bilayer Cd3Ge2O5(OH)4 (group 185) | ML-r2SCAN+rVV10 (remark: this method failed a lab check) | work of adhesion 0.40 J/m²
Ca2BiI (P63/mmc) | ML-r2SCAN+rVV10 | enthalpy of formation -1.3 eV/atom
cesium lead chloride (110) (Pm-3m) with a germanium telluride (11-20) (R3m) overlayer | ML-r2SCAN+rVV10 with HSE06 band edges | VBM of the film relative to the substrate 0.9 eV
Si2(CN2)N2 (No. 41), Al_Si defect | ML-r2SCAN with HSE06 band edges (remark: further charges may be stable) | E(0/-) - E_VBM 1.3 eV